These calculated values have been blurred a little, so none is exact

baddeleyite-type HfO2, S substituting for O paired with W in place of one Hf atom; approximate HSE06 (remark: a level of S_O–W_Hf may be missing); transition level above valence band (+1/0) 3.47 eV
ZnO, diffusing Mo interstitials with charge +4, wurtzite, unpaired electrons: 2; approximate r2SCAN (remark: In r2SCAN a form with the displaced host atom further from the guest, or the host further rearranged, lies up to 0.8 eV below the lowest compact form); migration barrier (within the (0 0 1) plane) 0.76 eV